Surrogate-model predictions

{"formula": "scandium oxide", "sg": "Ia-3, cubic", "case": "interstitial Mo diffusion, bixbyite, charge state +4", "xc": "surrogate DFT (r2SCAN)", "migration barrier [eV]": 2.28}